{"formula": "ZrSiSe(001) on Bi2Ru2O7(111)", "xc": "ML-r2SCAN+rVV10", "remark": "this method failed a lab check", "work of interfacial separation [J m⁻²]": 0.73}
{"formula": "P42/mnm MgF2(100) on Pmmn TaNi3(010)", "xc": "ML-r2SCAN+rVV10", "remark": "this method failed a lab check", "work of interfacial separation [J m⁻²]": 1.16}
{"formula": "P63/mmc Ho(10-10) on R-3 MgPdF6(01-12)", "xc": "ML-r2SCAN+rVV10", "remark": "this method failed a lab check", "work of interfacial separation [J m⁻²]": 6.96}
{"formula": "Pt(110) on LiO(11-20), coincidence cell 2", "xc": "ML-r2SCAN+rVV10", "remark": "this method failed a lab check", "work of interfacial separation [J m⁻²]": 1.84}
{"formula": "MgSiN2(010) on NiMoO4(120) (P2/c)", "xc": "ML-r2SCAN+rVV10", "remark": "this method failed a lab check", "work of interfacial separation [J m⁻²]": 1.71}
{"formula": "Ni3Sn4(100) on cubic C(110), coincidence cell 2", "xc": "ML-r2SCAN+rVV10", "remark": "this method failed a lab check", "work of interfacial separation [J m⁻²]": 3.32}
{"formula": "ThS2(100) on SiC(110) (F-43m)", "xc": "ML-r2SCAN+rVV10", "remark": "this method failed a lab check", "work of interfacial separation [J m⁻²]": 1.53}
{"formula": "rhombohedral GeTe(11-20) on WC(10-10)", "xc": "ML-r2SCAN+rVV10", "remark": "this method failed a lab check", "work of interfacial separation [J m⁻²]": 1.65}
{"formula": "V3Sb(100) on Si(110), coincidence cell 2", "xc": "ML-r2SCAN+rVV10", "remark": "this method failed a lab check", "work of interfacial separation [J m⁻²]": 3.38}
{"formula": "hexagonal C(0001) on CrN(100)", "xc": "ML-r2SCAN+rVV10", "remark": "this method failed a lab check", "work of interfacial separation [J m⁻²]": 0.56}
{"formula": "Pnma PdSi(101) on F-43m SiC(110)", "xc": "ML-r2SCAN+rVV10", "remark": "this method failed a lab check", "work of interfacial separation [J m⁻²]": 2.71}
{"formula": "R-3m KLuS2(10-14) on Cmcm YGe3(010)", "xc": "ML-r2SCAN+rVV10", "remark": "this method failed a lab check", "work of interfacial separation [J m⁻²]": 1.17}
{"formula": "LiI(110) on BaSnO3(110), coincidence cell 3", "xc": "ML-r2SCAN+rVV10", "remark": "this method failed a lab check", "work of interfacial separation [J m⁻²]": 1.06}
{"formula": "NiSi2(111) on Ni2Ge(001)", "xc": "ML-r2SCAN+rVV10", "remark": "this method failed a lab check", "work of interfacial separation [J m⁻²]": 3.09}
{"formula": "Hf(0001) on Ca3PN(100), coincidence cell 3", "xc": "ML-r2SCAN+rVV10", "remark": "this method failed a lab check", "work of interfacial separation [J m⁻²]": 2.10}
{"formula": "GaS(0001) on orthorhombic perovskite BaTiO3(010)", "xc": "ML-r2SCAN+rVV10", "remark": "this method failed a lab check", "work of interfacial separation [J m⁻²]": 0.30}
{"formula": "rhombohedral InSe(0001) on WSe2(0001)", "xc": "ML-r2SCAN+rVV10", "remark": "this method failed a lab check", "work of interfacial separation [J m⁻²]": 0.26}
{"formula": "SiGe(110) on KSmS2(10-14)", "xc": "ML-r2SCAN+rVV10", "remark": "this method failed a lab check", "work of interfacial separation [J m⁻²]": 0.64}
{"formula": "Ta2O5(100) on AlInAs2(001) [zincblende (100)]", "xc": "ML-r2SCAN+rVV10", "remark": "this method failed a lab check", "work of interfacial separation [J m⁻²]": 0.55}
{"formula": "InAs(110) on Cu(110)", "xc": "ML-r2SCAN+rVV10", "remark": "this method failed a lab check", "work of interfacial separation [J m⁻²]": 1.82}
{"formula": "AlF3(0001) on ThOTe(001)", "xc": "ML-r2SCAN+rVV10", "remark": "this method failed a lab check", "work of interfacial separation [J m⁻²]": 0.27}
{"formula": "Ag2F(10-10) on ZnPtF6(12-32)", "xc": "ML-r2SCAN+rVV10", "remark": "this method failed a lab check", "work of interfacial separation [J m⁻²]": 0.82}
{"formula": "Fm-3m Ag(110) on R-3m SnSb2Te4(0001)", "xc": "ML-r2SCAN+rVV10", "remark": "this method failed a lab check", "work of interfacial separation [J m⁻²]": 0.89}
{"formula": "Mo3B2(100) on Cu(110)", "xc": "ML-r2SCAN+rVV10", "remark": "this method failed a lab check", "work of interfacial separation [J m⁻²]": 4.20}
{"formula": "Ta3Al2C(110) on SrTe(100)", "xc": "ML-r2SCAN+rVV10", "remark": "this method failed a lab check", "work of interfacial separation [J m⁻²]": 1.12}
{"formula": "Fm-3m NiSi2(110) on P63mc MgTe(10-10)", "xc": "ML-r2SCAN+rVV10", "remark": "this method failed a lab check", "work of interfacial separation [J m⁻²]": 0.61}
{"formula": "I41/amd Sn(110) on Fm-3m Cu(100), fit 4", "xc": "ML-r2SCAN+rVV10", "remark": "this method failed a lab check", "work of interfacial separation [J m⁻²]": 2.21}
{"formula": "cubic ZnS(100) on SiGe(110)", "xc": "ML-r2SCAN+rVV10", "remark": "this method failed a lab check", "work of interfacial separation [J m⁻²]": 1.55}
{"formula": "Zr2Ni(211) on ZrAs2(20-1) (C2/m)", "xc": "ML-r2SCAN+rVV10", "remark": "this method failed a lab check", "work of interfacial separation [J m⁻²]": 3.40}
{"formula": "BaO(100) on Y5Si3(10-10)", "xc": "ML-r2SCAN+rVV10", "remark": "this method failed a lab check", "work of interfacial separation [J m⁻²]": 1.38}
{"formula": "Im-3m Mo(111) on P63/mmc Zn(0001)", "xc": "ML-r2SCAN+rVV10", "remark": "this method failed a lab check", "work of interfacial separation [J m⁻²]": 3.31}
{"formula": "In(001) on LaScO3(001)", "xc": "ML-r2SCAN+rVV10", "remark": "this method failed a lab check", "work of interfacial separation [J m⁻²]": 0.78}